Machine-learning estimates, not calculations

Formula & Method & Remark & Interfacial work of separation [J m⁻²] \\
\hline
tetragonal BaTe2(100) with a trigonal PtS2(0001) overlayer & ML-estimated r²SCAN+rVV10 & - & 0.4 \\
orthorhombic SiS2(010) with an orthorhombic Sr3Sn2O7(100) overlayer & ML-estimated r²SCAN+rVV10 & - & 0.3 \\
tetragonal MnIr(112) with a cubic NbIr3(111) overlayer & ML-estimated r²SCAN+rVV10 & - & 4.5 \\
cubic Y2Ti2O7(100) with an orthorhombic MgTi2O5(110) overlayer & ML-estimated r²SCAN+rVV10 & - & 1.2 \\
hexagonal RhTe(10-11) with an orthorhombic YGe(010) overlayer & ML-estimated r²SCAN+rVV10 & - & 2.2 \\
P-62m TaN(11-20) on Cmce LaOS(201) & ML-estimated r²SCAN+rVV10 & this method failed a lab check: work of separation & 1.2 \\
I-4 Zr3Te(110) on Fm-3m MgSe(100) & ML-estimated r²SCAN+rVV10 & this method failed a lab check: work of separation & 1.7 \\
tetragonal MoO2(001) with a hexagonal NiSb(0001) overlayer & ML-estimated r²SCAN+rVV10 & - & 2.4 \\
cubic SrMg(100) with an orthorhombic ScGe(001) overlayer & ML-estimated r²SCAN+rVV10 & - & 1.6 \\
orthorhombic Ca2Ge(100) with a cubic CuI(110) overlayer & ML-estimated r²SCAN+rVV10 & - & 0.8 \\
hexagonal WC(10-10) with a cubic ThSe(100) overlayer & ML-estimated r²SCAN+rVV10 & - & 3.7 \\
tetragonal Gd2BiO2(103) with a trigonal Ta2C(10-10) overlayer & ML-estimated r²SCAN+rVV10 & - & 2.9 \\
cubic LaRu2(100) with a hexagonal Ru(10-10) overlayer & ML-estimated r²SCAN+rVV10 & - & 4.2 \\
W(100) (Pm-3n) with a cubic PtAl(100) overlayer & ML-estimated r²SCAN+rVV10 & - & 4.8 \\
cubic ScSb(100) with a trigonal PtTe2(0001) overlayer & ML-estimated r²SCAN+rVV10 & - & 0.5 \\
Pnma TiB(101) on Fd-3m Bi2Ru2O7(111) & ML-estimated r²SCAN+rVV10 & - & 5.3 \\
Pb(111)/B-terminated Mo2B(001) interface & ML-estimated r²SCAN+rVV10 & this method has passed no lab check, and failed one on pairs that react & 1.6 \\
I-42d AgGaSe2(101) on P-3m1 Ba3MgNb2O9(10-12) & ML-estimated r²SCAN+rVV10 & - & 1 \\
tetragonal GeO2(101) with a cubic PaN(111) overlayer & ML-estimated r²SCAN+rVV10 & this method failed a lab check: work of separation & 7.1 \\
tetragonal ZnGa2Se4(001) with a cubic Ni(100) overlayer & ML-estimated r²SCAN+rVV10 & this method failed a lab check: work of separation & 2.3 \\
cubic ZnCr2O4(111) with a cubic YPd3(111) overlayer & ML-estimated r²SCAN+rVV10 & this method failed a lab check: work of separation & 2.3 \\
cubic ZnAl2O4(110) with a cubic Fe3Si(110) overlayer & ML-estimated r²SCAN+rVV10 & this method failed a lab check: work of separation & 1.9 \\
Pm-3m NbRh3(100) on F-43m ZnS(110) & ML-estimated r²SCAN+rVV10 & this method failed a lab check: work of separation & 2.3 \\
orthorhombic YAlO3(100) with a hexagonal WC(10-10) overlayer & ML-estimated r²SCAN+rVV10 & this method failed a lab check: work of separation & 1.3 \\